# Approximate values from a learned model for known or invented materials (not first-principles results)

* AgMn$_2$GeTe$_4$ in I-42m, No. 121: ML-r2SCAN+rVV10 intraband plasma frequency 0.5 eV
* DyCr$_3$In$_2$Pd$_4$Pt$_6$ in P-42m, No. 111: ML-r2SCAN meta-GGA intraband plasma frequency 2.6 eV
* WNbO$_4$ in P2$_1$/c, No. 14: ML-r2SCAN meta-GGA intraband plasma frequency 1.3 eV
* KReCl$_6$ in C2/c, No. 15: ML-r2SCAN+rVV10 intraband plasma frequency 0.8 eV
* RhCu5Ga6 in Cmmm: ML-r2SCAN meta-GGA intraband plasma frequency 6.1 eV
* Al$_3$Rh in P-6m2, No. 187: ML-r2SCAN meta-GGA intraband plasma frequency 5.4 eV
* Ca$_{14}$La$_{14}$Y$_{11}$MgCu$_3$ in P-3m1, No. 164: ML-r2SCAN meta-GGA intraband plasma frequency 1.4 eV
* BaPdPtSc$_2$ in P4/nmm, No. 129: ML-r2SCAN meta-GGA intraband plasma frequency 2.9 eV